# Machine-learning estimates for materials that may not exist (not calculations)

Tb3RuSe6 in C2/m, No. 12; ML-HSE06 hybrid DFT; high-frequency dielectric constant ε∞ 8.6
LuYMgSnO6 in R3, No. 146; ML-HSE06 hybrid DFT; high-frequency dielectric constant ε∞ 3.66